Estimated by a model fitted to DFT

formula & case & theory & binding energy (positive if they attract) (Cd_Hf(0) + In_Hf(-1) → Cd_Hf–In_Hf(-1)) [eV] \\
\hline
m-hafnium dioxide & Cd(Hf)–In(Hf) complex & estimated HSE06 hybrid DFT & 0.52 \\